Surrogate-model predictions

According to estimated r2SCAN+rVV10, Sc(0001)/Zr-terminated orthorhombic perovskite-type SrZrO3(101) (remark: this method failed a lab check: a work of adhesion's change between two substrates) has an ideal work of separation of 1.95 J/m^2.

At the estimated r2SCAN+rVV10 level, P4/nmm Ba2OTe(001) on Fm-3m Rb2PtCl6(100) shows an ideal work of separation of 0.27 J/m^2.

According to estimated r2SCAN+rVV10, orthorhombic Sr2Ta2O7(010) deposited on monoclinic LaTaO4(100) has an ideal work of separation of 1.66 J/m^2.

At the estimated r2SCAN+rVV10 level, cubic LaTe(100) deposited on cubic LaSn3(110) shows an ideal work of separation of 1.13 J/m^2.

At the estimated r2SCAN+rVV10 level, P-3m1 Sc2C(01-11) on P63/mmc Hf(0001) shows an ideal work of separation of 3.04 J/m^2.

According to estimated r2SCAN+rVV10, NiAl(110)/N-terminated antiperovskite-type Ti3AlN(111) (remark: this method has passed no lab check, and failed one on pairs that react) has an ideal work of separation of 2.76 J/m^2.

At the estimated r2SCAN+rVV10 level, orthorhombic perovskite SrRuO3(100) deposited on face-centered cubic Ag(110) shows an ideal work of separation of 1.34 J/m^2.

According to estimated r2SCAN+rVV10, cubic PtAl(110) deposited on hexagonal Ti(0001) has an ideal work of separation of 4.49 J/m^2.

At the estimated r2SCAN+rVV10 level, Fm-3m HfN(100) on P63/mmc MoS2(0001) (remark: this method failed a lab check: work of separation) shows an ideal work of separation of 1.21 J/m^2.

At the estimated r2SCAN+rVV10 level, cubic CdS(100) deposited on cubic CoO(100) shows an ideal work of separation of 0.96 J/m^2.

At the estimated r2SCAN+rVV10 level, cubic ScPt3(111) deposited on orthorhombic SiS2(100) (remark: this method failed a lab check: work of separation) shows an ideal work of separation of 0.58 J/m^2.

At the estimated r2SCAN+rVV10 level, cubic NiAl(110) deposited on orthorhombic SrBi2Ta2O9(110) (remark: this method failed a lab check: work of separation) shows an ideal work of separation of 1.04 J/m^2.

According to estimated r2SCAN+rVV10, cubic LaRh2(111) deposited on cubic LaH2(111) has an ideal work of separation of 1.82 J/m^2.

According to estimated r2SCAN+rVV10, Sc(0001)/rhenium trioxide-type ReO3(110) (remark: this method has passed no lab check, and failed one on pairs that react) has an ideal work of separation of 4.08 J/m^2.

At the estimated r2SCAN+rVV10 level, P4/mbm Mo3B2(100) on P6222 CrSi2(10-10) (remark: this method failed a lab check: work of separation) shows an ideal work of separation of 5.58 J/m^2.

At the estimated r2SCAN+rVV10 level, monoclinic ZrTe3(001) deposited on tetragonal AgLaOS(102) (remark: this method failed a lab check: work of separation) shows an ideal work of separation of 0.53 J/m^2.

According to estimated r2SCAN+rVV10, Fm-3m NaI(100) on Immm LiC(011) has an ideal work of separation of 0.27 J/m^2.

At the estimated r2SCAN+rVV10 level, P4/mmm CoPt(100) on P63mc GaN(10-10) (remark: this method failed a lab check: work of separation) shows an ideal work of separation of 2.12 J/m^2.

At the estimated r2SCAN+rVV10 level, I4/mcm Hf2Si(211) on Fm-3m LaH2(111) shows an ideal work of separation of 2.03 J/m^2.

At the estimated r2SCAN+rVV10 level, orthorhombic TiGe2(010) deposited on loellingite FeAs2(101) (remark: this method failed a lab check: work of separation) shows an ideal work of separation of 2.17 J/m^2.

At the estimated r2SCAN+rVV10 level, CuAu(101)/TaN-terminated ε-Fe2N-type Ta2N(10−11) (remark: this method has passed no lab check, and failed one on pairs that react) shows an ideal work of separation of 2.52 J/m^2.

At the estimated r2SCAN+rVV10 level, hexagonal Nb5N6(10-10) deposited on scheelite-type CaWO4(001) (remark: this method failed a lab check: work of separation) shows an ideal work of separation of 2.02 J/m^2.

At the estimated r2SCAN+rVV10 level, hexagonal Sc5Si3(10-10) deposited on tetragonal Ga2AsP(100) [zincblende (110)] (remark: this method failed a lab check: work of separation) shows an ideal work of separation of 2.32 J/m^2.

At the estimated r2SCAN+rVV10 level, orthorhombic CsO(010) deposited on tetragonal KInTe2(100) shows an ideal work of separation of 0.34 J/m^2.

At the estimated r2SCAN+rVV10 level, hexagonal Ru(0001) deposited on cubic InP(111)B (remark: this method failed a lab check: work of separation) shows an ideal work of separation of 3.66 J/m^2.

At the estimated r2SCAN+rVV10 level, cubic YMg(110) deposited on cubic LaS(100) shows an ideal work of separation of 1.12 J/m^2.

At the estimated r2SCAN+rVV10 level, tetragonal K2PtCl4(001) deposited on cubic Ag2O(110) shows an ideal work of separation of 0.85 J/m^2.

According to estimated r2SCAN+rVV10, B2 PrCd(100) deposited on rhombohedral RbHoS2(11-20) (remark: this method failed a lab check: work of separation) has an ideal work of separation of 1.21 J/m^2.

At the estimated r2SCAN+rVV10 level, rhombohedral Bi(0001) deposited on face-centered cubic Pt(100) shows an ideal work of separation of 2.54 J/m^2.

At the estimated r2SCAN+rVV10 level, P42/nmc HfO2(001) on Pna21 MgSiN2(010) shows an ideal work of separation of 3.05 J/m^2.

According to estimated r2SCAN+rVV10, monoclinic Ta2O5(100) deposited on rhombohedral Ba3As2O8(0001) has an ideal work of separation of 0.6 J/m^2.

According to estimated r2SCAN+rVV10, cubic CoSi2(111) deposited on hexagonal BaAg5(0001) has an ideal work of separation of 2.08 J/m^2.